Machine-learning estimates, not calculations

[surrogate r²SCAN+rVV10] titanium carbide (001) (rock salt type)/zinc (0001) interface (remark: this method has passed no lab check, and failed one on pairs that react): ideal work of separation = 1.79 J m⁻²
[surrogate r²SCAN+rVV10] S-terminated Ti2SC (0001) (211 MAX type)/chromium (110) interface (remark: this method has passed no lab check, and failed one on pairs that react): ideal work of separation = 2.77 J m⁻²
[surrogate r²SCAN+rVV10] zirconium carbide (110) (rock salt type)/scandium (0001) interface (remark: this method has passed no lab check, and failed one on pairs that react): ideal work of separation = 4.24 J m⁻²
[surrogate r²SCAN+rVV10] P6_3/mmc rhenium (10-11) deposited on P2_12_12 Pd7Se4 (010): ideal work of separation = 3.64 J m⁻²
[surrogate r²SCAN+rVV10] Cmcm Nb2B3 (010) deposited on P6_3/mmc AuSn (10-11): ideal work of separation = 3.03 J m⁻²
[surrogate r²SCAN+rVV10] Cmcm barium zinc oxysulfide (010) deposited on P6_3/m silicon nitride (10-10): ideal work of separation = 1.11 J m⁻²
[surrogate r²SCAN+rVV10] P4/mbm Nb3Si2 (100) deposited on Pnma titanium monosilicide (110): ideal work of separation = 3.65 J m⁻²
[surrogate r²SCAN+rVV10] Fm-3m dirhodium phosphide (100) deposited on R3m molybdenum disulfide (0001) (remark: this method failed a lab check: work of separation): ideal work of separation = 2.05 J m⁻²
[surrogate r²SCAN+rVV10] Fm-3m iridium (110) deposited on Pnma sodium magnesium fluoride (001) (remark: this method failed a lab check: work of separation): ideal work of separation = 0.9 J m⁻²
[surrogate r²SCAN+rVV10] P2_1/c Ba3P14 (010) deposited on R-3m RbLaS2 (10-11): ideal work of separation = 0.44 J m⁻²
[surrogate r²SCAN+rVV10] I4_1/amd tungsten monoboride (001) deposited on Fm-3m lithium telluride (110) (remark: this method failed a lab check: work of separation): ideal work of separation = 0.95 J m⁻²
[surrogate r²SCAN+rVV10] P-6m2 tungsten carbide (11-20) deposited on P-6m2 zirconium monotelluride (10-10): ideal work of separation = 1.3 J m⁻²